## Te$_{3}$Ga$_{2}$Si$_{2}$ in Cmcm, #63
ML-r²SCAN results
elastic constant (C13): 14 GPa

## CrInCaSe$_{4}$ in I4$_{1}$22, #98
ML-r²SCAN results
predicted band gap with spin-orbit coupling: 1.02 eV

## Ga$_{2}$GeTe in I-42d, #122, gallium-site silicon (Si$_\text{Ga}$), in the growth that favours it most
ML-r²SCAN+rVV10 with HSE06 band edges results
remark: further charges may be stable
formation energy with Fermi level at valence band top (charge 0): 1.60 eV

## MnFeSr$_{3}$O$_{7}$ in I4mm, #107
ML-r²SCAN+U results
interband ε2 (1 eV): 2.42

## PdNiIrS$_{4}$ in Imma, #74
ML-r²SCAN results
highest plasma frequency: 2.59 eV

## Rh$_{3}$Pu$_{5}$ in I4/mcm, #140
ML-r²SCAN results
interband ε2 (5 eV): 8.6

## SnS in Pnma, at 300 K
ML-r²SCAN+rVV10 results
four phonon percent of heat carrying phonons scattering: 11.7

## InFe$_{7}$N$_{2}$ in Fm-3m, #225
ML-r²SCAN results
reflectance (550 nm): 47.0 %